Approximate values from a learned model for possibly hypothetical materials (not simulated directly):

We ran ML-r²SCAN on Hf7Ba2O16 in R-3, #148 and found that its static ε_r is 19. When Tc3Ti7O20 in I41md, #109 is calculated with ML-r2SCAN+U, with HSE06's ε∞, the static ε_r is 84. We ran ML-r2SCAN+U, with HSE06's ε∞ on NbCoO4 in P-1, #2 and found that its static ε_r is 18. We ran ML-r2SCAN+D4 on Hf15PdO32 in C2, #5 and found that its static ε_r is 21. When Hf3Ba4O10 in I4/mmm, #139 is calculated with ML-r2SCAN and r2SCAN+rVV10, the static ε_r is 29. We ran ML-r2SCAN and r2SCAN+rVV10 on Ga4SiSb2Te in I-42m, #121 and found that its static ε_r is 15. We ran ML-r2SCAN+U, with HSE06's ε∞ on FeSr3Ge2O8 in Pmc21, #26 and found that its static ε_r is 11. We ran ML-r²SCAN on Cu2Al4TeSe4Br in I-4m2, #119 and found that its static ε_r is 8. We ran ML-r2SCAN and r2SCAN+rVV10 on Be7Sb4P3N9O7 in P-1, #2 and found that its static ε_r is 9. When CsScTi2O6 in R-3 is calculated with ML-PBE0, the static ε_r is 16. We ran ML-HSEsol on InMg2NaTe4 in I-42m, #121 and found that its static ε_r is 8. We ran ML-r²SCAN on LiZnSi2AsS8 in I-4 and found that its static ε_r is 8. When SnTiY2O7 in Imma, #74 is calculated with ML-r²SCAN, the static ε_r is 42. When AgCuLaBa2F9 in Pnma, #62 is calculated with ML-r²SCAN, the static ε_r is 12. When ordered Cd0.5Zn0.5O in P3m1, #156 is calculated with ML-B3LYP, the static ε_r is 10. When Li14Y2Ge3Se16 in P1 is calculated with ML-r²SCAN, the static ε_r is 11.